Within ML-r2SCAN, Li2Eu3Al13CuPt12 (P6_3/mmc) is found to have a reflectivity at the dip of 42.3 %.
Within ML-r2SCAN, MnFeIn2 (P4/mmm) is found to have a reflectivity at the dip of 48.5 %.
Within ML-r2SCAN, Cr2Ni3 (R-3m) is found to have a reflectivity at the dip of 57.0 %.
ordered TiNiCuIn0.5Ga0.5 (P-4m2) was studied in ML-r2SCAN, where its reflectivity at the dip equals 40.9 %.
Hf4Co5Al (Pna2_1) was studied in ML-r2SCAN, where its reflectivity at the dip equals 48.1 %.
VGa2 (I4/mmm) was studied in ML-r2SCAN, where its reflectivity at the dip equals 47.6 %.
Within ML-r2SCAN, Y2Ir2In3 (C2/m) is found to have a reflectivity at the dip of 43.6 %.
Within ML-r2SCAN, Er8Re2Ir7 (I4/mmm) is found to have a reflectivity at the dip of 40.1 %.
SnNb3S6 (P6_3/mcm) was studied in ML-r2SCAN, where its reflectivity at the dip equals 35.2 %.
Within ML-r2SCAN, Mg3GaSn4O4 (Cm) is found to have a reflectivity at the dip of 43.5 %.
WPd2Cu (P321) was studied in ML-r2SCAN, where its reflectivity at the dip equals 55.1 %.
Within ML-r2SCAN, Hf2Ag3Si (Fmmm) is found to have a reflectivity at the dip of 45.9 %.
Ho6Al2C (Fm-3m) was studied in ML-r2SCAN, where its reflectivity at the dip equals 43.9 %.
Within ML-r2SCAN, Y16NiIr3Pd3Pt (P4/nmm) is found to have a reflectivity at the dip of 41.5 %.
Y6GeSi2Se3 (C2/m) was studied in ML-r2SCAN, where its reflectivity at the dip equals 31.3 %.
Sc2Nb2Ga (Immm) was studied in ML-r2SCAN, where its reflectivity at the dip equals 50.6 %.
AuLaPd2Sn2 (P-3m1) was studied in ML-r2SCAN, where its reflectivity at the dip equals 35.8 %.
La3V3Zn2In8Ni3 (Pm) was studied in ML-r2SCAN, where its reflectivity at the dip equals 50.9 %.
Within ML-r2SCAN, ordered Al0.5In0.5Zr (Cmcm) is found to have a reflectivity at the dip of 44.6 %.
CaZnMgGa (Cmc2_1) was studied in ML-r2SCAN, where its reflectivity at the dip equals 59.4 %.
Within ML-r2SCAN, SrLa4ScGe2 (F222) is found to have a reflectivity at the dip of 48.5 %.
Y2NbPdAl6 (P4mm) was studied in ML-r2SCAN, where its reflectivity at the dip equals 50.5 %.
Y4Ni2Pd (I-42d) was studied in ML-r2SCAN, where its reflectivity at the dip equals 48.5 %.
HoCuSi (P6_3/mmc) was studied in ML-r2SCAN, where its reflectivity at the dip equals 25.7 %.